None of the values below was calculated or measured; each is a machine-learned estimate of what the named method would yield. Some random noise has been added.

We report the ML-estimated r2SCAN minimum segregation energy (interface minus semiconductor interior, at the most favourable site) for an extra W atom between lattice sites where Lu (hcp) meets Si(111) (remark: an idealized interface) as -2.6 eV.
ML-estimated r2SCAN | the Ti interstitial at the interface of ScNi2Ga on Si(001) (remark: an idealized interface) | dopant segregation energy (positive if the dopant prefers the semiconductor interior to every interface site) | about -1.5 eV
In the ML-estimated r2SCAN description of a single Sb atom replacing Si placed at the La4Rh3-on-Si(111) interface (remark: an idealized interface), the dopant segregation energy (best interface site relative to the semiconductor interior, negative if the interface is preferred) is -1.2 eV.
The ML-estimated r2SCAN result for the interfacial segregation energy of interstitial C at the boundary between Ge(001) and a film of NiSi2 (remark: an idealized interface) is -1.8 eV.
The ML-estimated r2SCAN segregation energy (negative when the best interface site is more stable than a site inside the semiconductor) for the Ga-on-Si substitution at the Si(001) face beneath a layer of V2B3 (remark: an idealized interface) is -1.03 eV.
The ML-estimated r2SCAN best-site segregation energy (interface minus semiconductor interior) for a single Mo interstitial at the interface between Ni3Sn4 and Si(111) (remark: an idealized interface) is -2.7 eV.
According to ML-estimated r2SCAN, the segregation energy (final minus initial energy as the dopant leaves the semiconductor interior for the best interface site) for one Pd atom in an interstitial position at the interface between amorphous Ta0.7Ga0.3O2.2 and Si(001) (remark: an idealized interface; a learned potential made the glass) equals -1.0 eV.
ML-estimated r2SCAN | the Ni_i defect where Os meets Si(111) (remark: an idealized interface) | interface segregation energy | -1.8 eV
For substitutional N on the Si site at the Ti2Pd3/Si(001) interface (remark: an idealized interface), ML-estimated r2SCAN gives the best-site segregation energy (interface minus semiconductor interior) as about -2.57 eV.
For an extra S atom between lattice sites at the V3Rh/Ge(111) interface (remark: an idealized interface), the energy of segregation (dopant at the optimal interface site minus dopant in the semiconductor) at the ML-estimated r2SCAN level of theory is about -2.51 eV.
